interface of HgCdTe (Hg fraction 0.625) with ZnMgTe (Zn fraction 0.0625), strained to CdTe (001)
functional: ML-HSE06 with spin–orbit coupling
remark: this method failed a lab check
conduction-band edge of Zn0.0625Mg0.9375Te above that of Hg0.625Cd0.375Te: 1.66 eV

interface of Ge with Al0.5Ga0.5As0.9375P0.0625, strained to InP (001)
functional: ML-HSE06 with spin–orbit coupling
remark: this method failed a lab check
conduction-band edge of Al0.5Ga0.5As0.9375P0.0625 above that of Ge: 0.49 eV

interface of In0.25Ga0.75As0.5625Sb0.4375 with InP, strained to In0.4375Al0.5625As (001)
functional: ML-HSE06 with spin–orbit coupling
remark: this method failed a lab check
conduction-band edge of InP above that of In0.25Ga0.75As0.5625Sb0.4375: -0.02 eV

interface of In0.5Ga0.5As0.9375P0.0625 with In0.375Ga0.625As0.8125P0.1875, strained to InP (110)
functional: ML-HSE06 with spin–orbit coupling
remark: this method failed a lab check
conduction-band edge of In0.375Ga0.625As0.8125P0.1875 above that of In0.5Ga0.5As0.9375P0.0625: 0.00 eV

InP/AlAs0.8125Sb0.1875 on InAs(001)
functional: ML-HSE06 with spin–orbit coupling
remark: this method failed a lab check
conduction-band edge of AlAs0.8125Sb0.1875 above that of InP: 0.40 eV

interface of AlGaAs (Al fraction 0.875) with GaAsP (P fraction 0.125), strained to Ge (110)
functional: ML-HSE06 with spin–orbit coupling
remark: this method failed a lab check
conduction-band edge of GaAs0.875P0.125 above that of Al0.875Ga0.125As: -0.11 eV

ZnSe/Zn0.3125Mg0.6875S0.8125Te0.1875 on GaAs(110)
functional: ML-HSE06 with spin–orbit coupling
remark: this method failed a lab check
conduction-band edge of Zn0.3125Mg0.6875S0.8125Te0.1875 above that of ZnSe: 0.34 eV

GaAs/In0.8125Ga0.1875As on InP(001)
functional: ML-HSE06 with spin–orbit coupling
remark: this method failed a lab check
conduction-band edge of In0.8125Ga0.1875As above that of GaAs: -0.36 eV

CdS/Hg0.5625Cd0.4375Se0.9375Te0.0625 on AlAs0.5P0.5(110)
functional: ML-HSE06 with spin–orbit coupling
remark: this method failed a lab check
conduction-band edge of Hg0.5625Cd0.4375Se0.9375Te0.0625 above that of CdS: -0.67 eV

interface of GaAsSb (Sb fraction 0.3125) with GaP, strained to AlAs0.4375P0.5625 (001)
functional: ML-HSE06 with spin–orbit coupling
remark: this method failed a lab check
conduction-band edge of GaP above that of GaAs0.6875Sb0.3125: -0.03 eV

Hg0.75Cd0.25S0.75Te0.25/GaAs0.9375P0.0625 on AlAs0.4375P0.5625(001)
functional: ML-HSE06 with spin–orbit coupling
remark: this method failed a lab check
conduction-band edge of GaAs0.9375P0.0625 above that of Hg0.75Cd0.25S0.75Te0.25: 1.22 eV

ZnS0.125Te0.875/CdSe on InP(001)
functional: ML-HSE06 with spin–orbit coupling
remark: this method failed a lab check
conduction-band edge of CdSe above that of ZnS0.125Te0.875: -1.35 eV

interface of MgSe with InGaAs (In fraction 0.75), strained to InP (001)
functional: ML-HSE06 with spin–orbit coupling
remark: this method failed a lab check
conduction-band edge of In0.75Ga0.25As above that of MgSe: -1.17 eV

interface of ZnCdSe (Zn fraction 0.375) with InAsP (P fraction 0.8125), strained to InP (001)
functional: ML-HSE06 with spin–orbit coupling
remark: this method failed a lab check
conduction-band edge of InAs0.1875P0.8125 above that of Zn0.375Cd0.625Se: 0.03 eV

interface of Ge with Cd0.0625Mg0.9375S0.6875Se0.3125, strained to InP (001)
functional: ML-HSE06 with spin–orbit coupling
remark: this method failed a lab check
conduction-band edge of Cd0.0625Mg0.9375S0.6875Se0.3125 above that of Ge: 0.74 eV

interface of InAlP (In fraction 0.5625) with AlAsSb (Sb fraction 0.1875), strained to InP (001)
functional: ML-HSE06 with spin–orbit coupling
remark: this method failed a lab check
conduction-band edge of AlAs0.8125Sb0.1875 above that of In0.5625Al0.4375P: 0.00 eV

interface of InGaSb (In fraction 0.5) with In0.5Al0.4375Ga0.0625As0.4375Sb0.5625, strained to In0.25Al0.75Sb (001)
functional: ML-HSE06 with spin–orbit coupling
remark: this method failed a lab check
conduction-band edge of In0.5Al0.4375Ga0.0625As0.4375Sb0.5625 above that of In0.5Ga0.5Sb: 0.07 eV

Si/Si0.46875Ge0.53125 on Ge(001)
functional: ML-HSE06 with spin–orbit coupling
remark: this method failed a lab check
conduction-band edge of Si0.46875Ge0.53125 above that of Si: 0.46 eV

interface of InAsP (P fraction 0.5625) with In0.3125Al0.4375Ga0.25As, strained to InP (001)
functional: ML-HSE06 with spin–orbit coupling
remark: this method failed a lab check
conduction-band edge of In0.3125Al0.4375Ga0.25As above that of InAs0.4375P0.5625: 0.39 eV

interface of In0.5Ga0.5As0.3125P0.6875 with SiGe (Ge fraction 0.8125), strained to Ge (110)
functional: ML-HSE06 with spin–orbit coupling
remark: this method failed a lab check
conduction-band edge of Si0.1875Ge0.8125 above that of In0.5Ga0.5As0.3125P0.6875: -0.09 eV

In0.375Ga0.625As/Al0.0625Ga0.9375Sb on GaAs(001)
functional: ML-HSE06 with spin–orbit coupling
remark: this method failed a lab check
conduction-band edge of Al0.0625Ga0.9375Sb above that of In0.375Ga0.625As: 0.49 eV

In0.9375Ga0.0625As/Al0.375Ga0.625As0.875Sb0.125 on GaAs0.5625Sb0.4375(001)
functional: ML-HSE06 with spin–orbit coupling
remark: this method failed a lab check
conduction-band edge of Al0.375Ga0.625As0.875Sb0.125 above that of In0.9375Ga0.0625As: 0.75 eV

Al0.0625Ga0.9375N/ZnO on ZnO(10−10)
functional: ML-HSE06 with spin–orbit coupling
remark: this method failed a lab check
conduction-band edge of ZnO above that of Al0.0625Ga0.9375N: -0.37 eV

interface of GaAsP (P fraction 0.4375) with In0.4375Al0.5625As0.375P0.625, strained to GaAs (110)
functional: ML-HSE06 with spin–orbit coupling
remark: this method failed a lab check
conduction-band edge of In0.4375Al0.5625As0.375P0.625 above that of GaAs0.5625P0.4375: -0.05 eV

interface of InGaAs (In fraction 0.875) with In0.125Al0.625Ga0.25As0.5Sb0.5, strained to InP (001)
functional: ML-HSE06 with spin–orbit coupling
remark: this method failed a lab check
conduction-band edge of In0.125Al0.625Ga0.25As0.5Sb0.5 above that of In0.875Ga0.125As: 1.18 eV

interface of InGaAs (In fraction 0.75) with GaPSb (Sb fraction 0.75), strained to InP (001)
functional: ML-HSE06 with spin–orbit coupling
remark: this method failed a lab check
conduction-band edge of GaP0.25Sb0.75 above that of In0.75Ga0.25As: 0.86 eV

interface of GaAs with ZnCdS (Zn fraction 0.5625), strained to GaAs0.4375P0.5625 (001)
functional: ML-HSE06 with spin–orbit coupling
remark: this method failed a lab check
conduction-band edge of Zn0.5625Cd0.4375S above that of GaAs: -0.32 eV

interface of GaAsSb (Sb fraction 0.5) with GaAsSb (Sb fraction 0.25), strained to InP (001)
functional: ML-HSE06 with spin–orbit coupling
remark: this method failed a lab check
conduction-band edge of GaAs0.75Sb0.25 above that of GaAs0.5Sb0.5: -0.20 eV

interface of Zn0.9375Mg0.0625S0.25Se0.625Te0.125 with InAlAs (In fraction 0.1875), strained to InP (001)
functional: ML-HSE06 with spin–orbit coupling
remark: this method failed a lab check
conduction-band edge of In0.1875Al0.8125As above that of Zn0.9375Mg0.0625S0.25Se0.625Te0.125: 0.28 eV

interface of SiGe (Ge fraction 0.75) with Zn0.3125Cd0.6875S0.9375Se0.0625, strained to Si0.46875Ge0.53125 (001)
functional: ML-HSE06 with spin–orbit coupling
remark: this method failed a lab check
conduction-band edge of Zn0.3125Cd0.6875S0.9375Se0.0625 above that of Si0.25Ge0.75: -0.46 eV

interface of In0.3125Al0.5625Ga0.125P with GaAsP (P fraction 0.625), strained to GaP (001)
functional: ML-HSE06 with spin–orbit coupling
remark: this method failed a lab check
conduction-band edge of GaAs0.375P0.625 above that of In0.3125Al0.5625Ga0.125P: 0.42 eV

interface of GaAs with InAlP (In fraction 0.375), strained to Ge (110)
functional: ML-HSE06 with spin–orbit coupling
remark: this method failed a lab check
conduction-band edge of In0.375Al0.625P above that of GaAs: 0.08 eV